Machine-learning estimates for materials that may not exist (not calculations)

Within ML-r2SCAN, La5IrAg4 (space group P4/mmm) is found to have an E-modulus of 40.5 GPa.

barium zinc fluoride (BaZnF4) (space group No. 36) was studied in ML-r2SCAN, where its cohesive energy equals 4.59 eV atom⁻¹.